Surrogate-model predictions

compound	method	remark	W$_{sep}$ [J m-2]
MgF$_2$(110) (P4$_2$/mnm) covered by TaN(100) (Fm-3m)	ML-estimated r2SCAN+rVV10	this method failed a lab check: work of separation	1.15
Ta$_2$B(211) (I4/mcm) covered by TaRu(111) (P4/mmm)	ML-estimated r2SCAN+rVV10	-	4.94
Pm-3m ZrRh3(110) on Pn-3m SiC2N4(110)	ML-estimated r2SCAN+rVV10	this method failed a lab check: work of separation	1.72
IrSi(010) (Pnma) covered by LiZn(111) (Fd-3m)	ML-estimated r2SCAN+rVV10	-	2.5
Mo$_3$Si(110) (Pm-3n) covered by Ti$_3$InN(100) (Pm-3m)	ML-estimated r2SCAN+rVV10	-	4.15
PbI$_2$(0001) (P6$_3$mc) covered by Ti$_3$AlC$_2$(0001) (P6$_3$/mmc)	ML-estimated r2SCAN+rVV10	this method failed a lab check: work of separation	1.42
P63/mmc MoS2(0001) on R-3m KSmS2(0001)	ML-estimated r2SCAN+rVV10	-	0.24
R32 Ni3S2(10-11) on Fd-3m MgRh2O4(110)	ML-estimated r2SCAN+rVV10	this method failed a lab check: work of separation	1.64
Nb$_2$O$_5$(111) covered by Sb(0001)	ML-estimated r2SCAN+rVV10	this method failed a lab check: a work of adhesion's change between two substrates	0.31
MoS$_2$(0001) (R3m) covered by YH$_2$(111) (Fm-3m)	ML-estimated r2SCAN+rVV10	this method failed a lab check: work of separation	0.81
Nb$_3$Sn(100) (Pm-3n) covered by Nb$_3$Au(100) (Pm-3n)	ML-estimated r2SCAN+rVV10	-	4.79
YGe(010) (Cmcm) covered by Cu(110) (Fm-3m)	ML-estimated r2SCAN+rVV10	-	2.49
W$_5$Si$_3$(101) covered by Re(0001)	ML-estimated r2SCAN+rVV10	this method has passed no lab check, and failed one on pairs that react	5.04
R-3m BaTiF6(10-10) on I41/a CaWO4(001)	ML-estimated r2SCAN+rVV10	-	0.49
I4/m Nb5Te4(100) on P4/nmm ZrSiSe(001)	ML-estimated r2SCAN+rVV10	-	0.3
LiYF$_4$(112) covered by Ag(001)	ML-estimated r2SCAN+rVV10	this method failed a lab check: a work of adhesion's change between two substrates	0.38